orthorhombic CsRbC$_{2}$O$_{4}$ [No. 62] was studied in ML-r²SCAN (remark: without LO-TO splitting), where its top optical phonon equals 1640 cm-1. monoclinic Fr$_{3}$Mn$_{2}$Cl$_{8}$ [No. 12] was studied in ML-HSE, where its estimated band gap equals 0.00 eV. Within ML-r2SCAN+rVV10 with HSE06 band edges, the LaMg$_{2}$(111)/AlTaO$_{4}$(010) interface (remark: this method failed a lab check) is found to have an electron barrier of 0.44 eV. Y3Au4Al4 [Immm] was studied in ML-r²SCAN (remark: without LO-TO splitting), where its top optical phonon equals 323 cm-1. Within ML-HSE, orthorhombic scandium molybdate [No. 60] is found to have an electronic permittivity of 3.05. the NiSi$_{2}$(111)/CaIn$_{2}$P$_{2}$(0001) interface was studied in ML-r2SCAN+rVV10 with HSE06 band edges (remark: this method failed a lab check), where its electron barrier equals 1.12 eV. Within ML-r2SCAN with HSE06 band edges, a Fe dopant on a Sn site in cubic zirconium nickel tin [No. 216] (remark: further charges may be stable) is found to have a transition level above valence band (+1/0) of 0.15 eV. orthorhombic MoAs$_{2}$P$_{2}$WO$_{16}$ [No. 33] was studied in ML-r2SCAN+rVV10 (remark: without LO-TO splitting), where its top optical phonon equals 1225 cm-1. orthorhombic HfTa$_{3}$Ga$_{2}$ (110) [No. 42] was studied in ML-r²SCAN, where its adsorption energy of H by r2SCAN equals -1.12 eV. a WN contact on Si(001), with segregated Ga was studied in ML-r²SCAN, where its interface energy equals -1.30 J/m². Within ML-RPBE, the (110) surface of Nb3VO10 [C2/c] is found to have an adsorption energy of CO by RPBE of -0.29 eV. Within ML-r2SCAN+U, monoclinic Sr$_{5}$V$_{5}$O$_{14}$ [No. 12] is found to have a shear modulus of 81 GPa. Within ML-r²SCAN, Mg6Ti3Al3Zn22Co3Ge3 [P3] is found to have an estimated band gap of 0.00 eV. In2WF6 [Fm-3m] was studied in ML-GW (G0W0 from r2SCAN), where its estimated band gap equals 3.51 eV. a stack with a mixed oxide of tungsten (75%) and vanadium (25%) between amorphous SiO$_{2}$ and amorphous HfO$_{2}$ was studied in ML-r²SCAN (remark: a learned potential made the glass; this method failed a lab check; the HfO2 is largely crystalline), where its threshold shift equals -0.213 V. a-Si$_{0.53}$Ti$_{0.47}$O$_{1.71}$N$_{0.19}$ was studied in ML-r2SCAN+rVV10 (remark: a learned potential made the glass), where its density equals 2.98 g/cm³. Within ML-r²SCAN, a crystalline ZrTiN$_{2}$ gate electrode on a-HfSiO$_{4}$, with 4.5 O/nm² at the interface (remark: a learned potential made the glass) is found to have a unrelaxed work of separation of 3.24 J/m². A neutral missing Se atom in hexagonal Ga$_{4}$Te$_{3}$Se [No. 194] (Se-rich growth conditions) was studied in ML-r2SCAN+rVV10, where its defect formation energy equals 3.24 eV. Within ML-r2SCAN+rVV10, tetragonal Ag$_{2}$CdGeSe$_{4}$ [No. 82] is found to have a mean lattice thermal conductivity with one isotope of each element at 300 K by the Boltzmann equation in r2SCAN of 0.38 W/(m K). Within ML-r2SCAN with HSE06 band edges, a B dopant on a Ga site in tetragonal BaSr$_{2}$GaO$_{4}$F [No. 140] (remark: further charges may be stable) is found to have a transition level above valence band (+1/0) of 1.24 eV. a-SnO$_{2}$-GeO$_{2}$ (26 mol% GeO$_{2}$, balance SnO$_{2}$) was studied in ML-r2SCAN+rVV10 (remark: a learned potential made the glass), where its density equals 6.00 g/cm³. Within ML-r2SCAN+rVV10, Li(110) on W5Si3(101) (W5Si3 structure) (remark: this method failed a lab check) is found to have a work of separation of 2.39 J/m². monoclinic KSrGaF$_{6}$ [No. 15] was studied in ML-r2SCAN+U, where its estimated band gap equals 6.84 eV. Within ML-r²SCAN, a neutral missing Cd atom in trigonal cadmium sulphide [No. 143] (Cd-rich growth conditions) is found to have a defect formation energy of 3.73 eV.